Neural-network predictions for known or invented materials.

With ML-r2SCAN meta-GGA, we obtain for crystalline Cr3Hf/amorphous ZrO2, interfacial oxygen 2 nm⁻² (remark: a learned potential made the glass) a unrelaxed work of separation of 4.09 J/m².